Estimated by a model fitted to DFT

GaN, Ni_Ga bound to a nearest-neighbour Ga vacancy with charge -2, wurtzite by ML-predicted r2SCAN => rate-limiting migration barrier 2.25 eV
SnO, 0 state of the interstitial Pt atom, tetragonal by ML-r2SCAN => long-range migration barrier 0.81 eV
Si, 0 state of vacancy-assisted Re on Si sites (with V_Si), diamond-cubic by ML-r2SCAN => rate-limiting migration barrier 1.84 eV
monoclinic HfO2, Se_O + V_O complex in the 0 charge state by ML-predicted r2SCAN => migration energy 3.13 eV